Approximate values: calculated results with some random noise added.

Estimated free energy of grain boundary segregation for Au in Ti at 850 K (approximate DFT (r2SCAN)): -0.4 eV.
In the case of I dissolved in Pt at 450 K, the free energy of grain boundary segregation from approximate DFT (r2SCAN) is about -1.0 eV.
The free energy of grain boundary segregation obtained with approximate DFT (r2SCAN) for Nb dissolved in Ti at 600 K is -0.3 eV.
The approximate DFT (r2SCAN) value of the free energy of grain boundary segregation for As in Al at 400 K is about -0.37 eV.
The approximate DFT (r2SCAN) result for the free energy of grain boundary segregation of Nb dissolved in Al at 500 K is -0.5 eV.
With the approximate DFT (r2SCAN) functional, the free energy of grain boundary segregation for In dissolved in Ni at 550 K works out to about -0.8 eV.
Going by approximate DFT (r2SCAN), the free energy of grain boundary segregation for Li dissolved in Co at 450 K should be -0.22 eV.
Within the approximate DFT (r2SCAN) approximation, the free energy of grain boundary segregation for Os dissolved in Pd at 500 K takes the value -0.53 eV.
What does approximate DFT (r2SCAN) give for the free energy of grain boundary segregation of Cu in W at 450 K? -1.22 eV.
Property: free energy of grain boundary segregation; system: Cu dissolved in Ni at 600 K; approximate DFT (r2SCAN) value: -0.4 eV.
The table lists the approximate DFT (r2SCAN) free energy of grain boundary segregation for As in Au at 500 K as about -0.1 eV.
Q: What is the approximate DFT (r2SCAN) free energy of grain boundary segregation for Rh dissolved in Cu at 750 K? A: about -0.01 eV.
Evaluating the free energy of grain boundary segregation for Ta dissolved in Pt at 500 K with approximate DFT (r2SCAN) gives about 0.11 eV.
Within the approximate DFT (r2SCAN) approximation, the free energy of grain boundary segregation for Hf dissolved in Cu at 600 K takes the value -0.75 eV.
The approximate DFT (r2SCAN) number for the free energy of grain boundary segregation of Cu dissolved in Ru at 700 K is -0.3 eV.
The entry for La dissolved in Cu at 900 K records the approximate DFT (r2SCAN) free energy of grain boundary segregation as about -2.0 eV.
If approximate DFT (r2SCAN) is used for Bi dissolved in Al at 700 K, the resulting free energy of grain boundary segregation is -0.73 eV.
